Estimates from a network trained on simulations:

* orthorhombic Cd2Ir3O8 (#62): ML-r2SCAN+U estimated rate of change of the minimum vertical gap with the natural logarithm of volume -0.03 eV